Values estimated by a neural network (not calculations)

Formula, Symmetry, System, Theory, Remark, Result
Cu(001) bonded to SrMoO₄(001), -, -, ML-r2SCAN+rVV10 with HSE06 band edges, -, electron Schottky barrier 0.80 eV
cubic Cr, Im3̄m, dilute Fe dopant, ML-DFT-r2SCAN, -, solution energy relative to the elemental solute 0.59 eV
monoclinic Ba₅Y, C2/m, -, ML-DFT-r2SCAN, -, plasma frequency ω_p 1.47 eV
ScPtSb(110)/La₃TaO₇(110) stack, -, -, ML-r2SCAN+rVV10 with HSE06 band edges, -, valence-band offset (ScPtSb minus La₃TaO₇) 3.43 eV
Ba2ZnAs2, Ibam, K on Ba's site, ML-r2SCAN+rVV10 with HSE06 band edges, further charges may be stable, charge-state transition level (0/-) referenced to the VBM 0.02 eV
Ba5Pt2O9, P321, "La on Ba's site, in the growth that favours it most", ML-r2SCAN with HSE06 band edges, further charges may be stable, defect formation energy E^f for a mid-gap Fermi level 0.49 eV
Cmc21 MoP2(010) on I41/amd ThCl4(001), -, -, ML-r2SCAN+rVV10 with HSE06 band edges, this method failed a lab check, electron Schottky barrier 1.83 eV
NbSi₂(101̄0) on Ba₄Sb₂O(001), -, -, ML-r2SCAN+rVV10 with HSE06 band edges, this method failed a lab check, electron Schottky barrier 0.23 eV
PbSnSe3/PbSnO3 on KTa0.75Nb0.25O3(001), -, -, an ML model of a dielectric-dependent hybrid + spin-orbit coupling, this method failed a lab check, conduction-band offset (PbSnO₃ minus PbSnSe₃) 0.60 eV
BeMg on amorphous HfO2 with 4.5 O/nm² between them, -, -, ML-DFT-r2SCAN, a learned potential made the glass, unrelaxed work of adhesion 3.49 J/m^2
amorphous ZrTe (atomic ratio Zr:Te = 7:93), -, -, ML-r2SCAN+rVV10, a learned potential made the glass, formation energy 0.01 eV/atom
CaAs2Se4, C2, (30-1) surface, ML-r2SCAN+rVV10, -, E_surf 0.37 J/m^2